TeP2H18C15Se2 [P-1], H vacancy | ML-HSE (remark: further charges may be stable) | trap level Et − Ev (+1/0): 0.6 eV